Estimates only: a machine-learned model predicted what each named method would give, and no value below is a calculation or measurement. Some random noise has been added.

The ML-predicted r2SCAN relaxed adhesion energy (work per area to split the interface, minimized over which surface keeps the impurity) for a film of Ta(110) on scheelite-type LiYF4(101) with an amount of H equivalent to 1.00 ML at the interface (remark: not checked against measurements) is about 0.08 J/m2.
According to ML-predicted HSE06, the neutral complex binding energy for the nearest-neighbour configuration of Mo occupying one Al site and C at a site normally held by Al in AlAs equals about 0.7 eV.
[ML-predicted r2SCAN+rVV10] The relaxed work of adhesion for a film of Nb(110) on NbO(110) (niobium monoxide structure) with an amount of C equivalent to 0.23 ML at the interface (remark: this method has passed no lab check, and failed one on pairs that react) is about 3.9 J/m2.
In the ML-predicted r2SCAN description of CuAu(101) deposited over 9.8 Zr atoms per square nanometre on Ru-ended caesium chloride-type RuSi(111) (remark: not checked against measurements), the relaxed work of separation (impurity left on the energetically preferred surface) is 3.2 J/m2.
Our ML-predicted r2SCAN+rVV10 estimate of the relaxed work of separation for ZrO2(210) (polar orthorhombic hafnia structure) coated with Hf(0001), with 11.2 Ti atoms per square nanometre at the boundary (remark: this method failed a lab check: a work of adhesion's change between two substrates) is 2.6 J/m2.
Result for the nearest-neighbour configuration of an adsorbed Pd atom and the Ag adatom in monolayer WS2, ML-predicted HSE06 level, binding energy (energy released when two neutral defects form a neutral pair): 1.15 eV.
Property: relaxed adhesion energy (work per area to split the interface, minimized over which surface keeps the impurity); system: Ga(010) on rutile-type MgF2(100) with O at 13.4 atoms per nm² trapped beneath the film (remark: not checked against measurements); ML-predicted r2SCAN value: 0.7 J/m².
